## PrNiO3 (P21/m)
ML-r2SCAN meta-GGA results
compression modulus: 163 GPa